Approximate values from a learned model for real and hypothetical materials (not simulated directly):

When Li incorporated on the Zn sublattice (Li_{Zn}) in ZnSrB2O5 (space group P2_1/c) (in the growth regime where the defect forms most readily) is calculated with ML-r2SCAN with HSE06 band edges (remark: further charges may be stable), the formation energy with Fermi level in mid gap is 0.2 eV.